Every entry in this file is a machine-learned estimate of what the listed functional would return, not a calculated or measured result. Some random noise has been added.

ML-predicted HSE06 predicts the E_bind (positive means attraction) for neutral defects for a complex of a substitutional iron dopant and a substitutional niobium dopant in Ge (germanium) to be about 2.3 eV.
With the ML-predicted HSE06 functional, the binding energy of the complex (neutral pair from neutral constituents, energy cost of separating the pair) for Y on Sc's site next to interstitial Fe in cubic Sc2O3 (Ia-3) works out to 0.89 eV.
The value we adopt for the ML-predicted HSE06 interstitial trapping energy of diamond cubic Si (Fd-3m) containing a single F interstitial attached to a monovacancy with four Sn substituted in its first shell (remark: all defects neutral) is 1.13 eV.
The relaxed separation energy per unit area for the Cr(110)/VC(001) (rock salt structure) boundary decorated with S at a dose of 1.0e15 cm^-2 (remark: not checked against measurements), according to ML-predicted r²SCAN, is 0.1 J m⁻².
